Surrogate-model predictions

The Pd interstitial carrying total charge +1 in ZnTe in F-43m (zinc-blende) was studied in ML-estimated r2SCAN, where its migration barrier equals 0.26 eV.
Within ML-predicted r2SCAN, As_i [+3] in GeO2 (rutile) is found to have an activation energy for migration of 1.3 eV.
The Sn interstitial [0] in Y3Al5O12 (garnet) was studied in ML-predicted r2SCAN, where its migration barrier equals 0.7 eV.
The Ta interstitial with charge +1 in wurtzite AlN was studied in surrogate r2SCAN, where its migration enthalpy equals 1.77 eV.
Ni_int(+1) in Al2O3 (θ-phase) was studied in surrogate r2SCAN, where its diffusion barrier equals 0.18 eV.
Vacancy-assisted Ta on N sites (with V_N) in TiN (rock-salt) was studied in estimated r2SCAN, where its hopping barrier for long-range diffusion equals 3.92 eV.
The +1 state of Br_int in SnO (tetragonal) was studied in estimated HSE06, where its migration energy equals 0.86 eV.
Within estimated r2SCAN, the Ni_C–V_C complex in rock-salt TiC is found to have a hopping barrier for long-range diffusion of 4.47 eV.